MgGa2V3O8 (C2/m) by ML-r²SCANh -> E_f -2.57 eV/atom
Sc2Cr3O8 (P-1) by ML-HSE06 -> optical permittivity ε_opt 5.40
MgHg4Cd3(213) (I4/mmm) by ML-r²SCAN -> surface energy per unit area 0.42 J/m²
amorphous Si46Al34Y20 oxide by an ML model of a learned potential -> ρ_mass 3.04 g/cm3
TaOs on top of a-SiO2 by ML-r²SCAN (remark: a learned potential made the glass; this method failed a lab check) -> gate electrode EWF 4.17 eV
CoAlB4 (Cmmm) by ML-r²SCAN -> predicted bandgap energy 0.00 eV
LaRh3/aluminum antimonide (110) by ML-r²SCAN with HSE06 band edges (remark: this method failed a lab check) -> φBn 0.90 eV
CuZn2InS4 (P1) by ML-r²SCAN -> isotopically pure average lattice thermal conductivity at 300 K (r2SCAN, BTE) 11.8 W/(m·K)
Ga3Si on top of a-HfSiO4 by ML-r²SCAN (remark: a learned potential made the glass; this method failed a lab check) -> gate electrode EWF 4.23 eV
CdN2 (I4_122) by ML-GW (G0W0 from HSE06) -> predicted bandgap energy 2.43 eV
cobalt(0001)/zinc fluoride (110) by ML-r²SCAN+rVV10 (remark: this method failed a lab check) -> work of interfacial separation per unit area 0.79 J/m²
La4RhAu (P4/mcc) by ML-r²SCAN -> bulk elastic modulus 47.6 GPa
VNiSb2 (Pnma) by ML-r²SCAN -> αV/3 at 300 K 13.3 ppm/°C
BeAu/gallium phosphide (100) by ML-r²SCAN -> interfacial energy γ 0.87 J/m²
MgHfGe3O9(100) (P-1) by ML-r²SCAN -> surface energy per unit area 1.12 J/m²
P–Si–Hf–Y–O glass (12.4 at.% P, 8.9 at.% Si, 7.9 at.% Hf, 2.5 at.% Y and 68.3 at.% O) by ML-r²SCAN (remark: a learned potential made the glass) -> static dielectric constant 6.90
Mg3Sc2Se3S3 (R3), T = 300 K by ML-r²SCAN+rVV10 -> isotopically pure lattice thermal conductivity 4.3 W/(m·K)
calcium sulfide (100)/lithium nitride (10-10) by ML-r²SCAN+rVV10 (remark: this method failed a lab check) -> interface separation energy 0.59 J/m²
film of titanium dioxide (112) (I4_1/amd) on yttrium platinum antimonide (110) by ML-r²SCAN+rVV10 with HSE06 band edges -> valence band lineup (film measured from the substrate) -3.63 eV
crystalline Cd3Ru on top of a-HfO2 by ML-r²SCAN (remark: a learned potential made the glass) -> work of separation with slabs frozen at the interface geometry 0.90 J/m²
Au(111) on Sr-ended SrHfO3(101) (orthorhombic perovskite structure) by ML-r²SCAN+rVV10 with HSE06 band edges -> φBn 3.59 eV
HfNbS4 in bilayer form by ML-r²SCAN+rVV10 (remark: this method failed a lab check) -> separation work 0.325 J/m²
KAgO(101)/CaMg2Sb2(0001) by ML-r²SCAN+rVV10 (remark: this method failed a lab check) -> interface separation energy 0.88 J/m²
K2In6CoBi2Pd (P1) by ML-r²SCAN -> shear elastic modulus 15.7 GPa